amorphous Hf76Si14Sr10 oxide by ML-r²SCAN+rVV10 (remark: a learned potential made the glass) => mass density 7.92 g/cc
amorphous P22.2B13O44N20.7 by ML-r²SCAN+rVV10 (remark: a learned potential made the glass) => mass density 2.47 g/cc